Surrogate-model predictions

face-centered cubic Pb(111) on a tetragonal BaZrN₂(001) substrate by ML-r2SCAN+rVV10 (remark: this method failed a lab check: work of separation) -> work of separation 0.7 J/m²
F-43m YNiSb(110) on I41/amd LuVO4(100) by ML-r2SCAN+rVV10 -> work of separation 1.5 J/m²